Surrogate-model predictions

| Formula | Case | Method | Binding energy for Sr_Si(-1) + F_i(+1) → Sr_Si–F_i(0) [eV] |
|---|---|---|---|
| silicon | single F interstitial with Sr occupying one Si site as its nearest neighbour | ML-predicted HSE06 | 1.53 |